Task: estimate the ML-DFT-r2SCAN result for the (11-20) surface of ordered In0.75Ga0.25Te (R3m).
Answer: ionization energy 5.11 eV

Task: estimate the ML-r2SCAN+rVV10 result for the (101) surface of CdZrSnO4 (Imma).
Answer: ionization energy 4.42 eV

Task: estimate the ML-DFT-r2SCAN result for the (10-1) surface of K3GaF6 (P2_1/c).
Answer: ionization energy 7.36 eV

Q: What does ML-DFT-r2SCAN give for the (10-10) surface of SmZn3P3 (P6_3/mmc) (remark: 4f levels left out)?
A: The ionization energy is 4.49 eV.

Task: estimate the ML-DFT-r2SCAN result for the (001) surface of HfTa2O7 (C2/m).
Answer: ionization energy 7.42 eV

Q: What does ML-DFT-r2SCAN give for the (10-14) surface of CaHfN2 (R-3m)?
A: The ionization energy is 3.41 eV.

Q: What does ML-r2SCAN+rVV10 give for the (001) surface of Rb2TeO4 (Pnma)?
A: The ionization energy is 5.78 eV.

Task: estimate the ML-r2SCAN+rVV10 result for the (021) surface of V7BRhS14F13 (P2).
Answer: ionization energy 6.36 eV